ML-r2SCAN+rVV10 with HSE06 band edges predicts that P-3m1 Ta2C(10-10) on top of Pnma YAlO3(110) (remark: this method failed a lab check) has an n-type barrier height of 2.7 eV.
ML-r2SCAN+rVV10 with HSE06 band edges gives Fm-3m Th(100) on I41/amd HfSiO4(100) (remark: this method failed a lab check) an n-type barrier height of 1.8 eV.